Learned estimates of DFT results for known or invented materials:

ML-r2SCAN+rVV10 run on Ga(010)/Bi2O3(010) (remark: this method failed a lab check) finished: work of adhesion (at most twice the metal's surface energy) = 0.76 J/m²
ML-r2SCAN+rVV10 run on W(110)/MoB2(10−14) (remark: this method failed a lab check) finished: work of adhesion (at most twice the metal's surface energy) = 4.83 J/m²
ML-r2SCAN+rVV10 run on Ni(001) on TiB(210) (FeB structure) (remark: this method failed a lab check) finished: work of adhesion (at most twice the metal's surface energy) = 5.0 J/m²
ML-r2SCAN+rVV10 run on NiAl(110) on In2O3(11−20) (corundum structure) (remark: this method failed a lab check) finished: work of adhesion (at most twice the metal's surface energy) = 1.99 J/m²
ML-r2SCAN+rVV10 run on Ba(110)/Mo2C(110) (remark: this method failed a lab check) finished: work of adhesion (at most twice the metal's surface energy) = 0.81 J/m²
ML-r2SCAN+rVV10 run on Ti(0001)/BeO(10−10) (remark: this method failed a lab check) finished: work of adhesion (at most twice the metal's surface energy) = 1.41 J/m²
ML-r2SCAN+rVV10 run on Y(0001)/β-gallia-type Al2O3(100) (remark: this method failed a lab check) finished: work of adhesion (at most twice the metal's surface energy) = 0.99 J/m²
ML-r2SCAN+rVV10 run on Pd(111) on C(110) (diamond structure) (remark: this method failed a lab check) finished: work of adhesion (at most twice the metal's surface energy) = 3.81 J/m²
ML-r2SCAN+rVV10 run on TiN(001)/Pt-terminated PtCoO2(0001) (remark: this method failed a lab check) finished: work of adhesion (at most twice the metal's surface energy) = 3.37 J/m²
ML-r2SCAN+rVV10 run on Rh(001)/TaN-terminated Ta2N(−12−11) (remark: this method failed a lab check) finished: work of adhesion (at most twice the metal's surface energy) = 5.3 J/m²
ML-r2SCAN+rVV10 run on AgMg(110) on V2C(111) (ζ-Fe2N structure) (remark: this method failed a lab check) finished: work of adhesion (at most twice the metal's surface energy) = 2.19 J/m²
ML-r2SCAN+rVV10 run on Cu(001) on CeO2(110) (fluorite structure) (remark: this method failed a lab check) finished: work of adhesion (at most twice the metal's surface energy) = 1.38 J/m²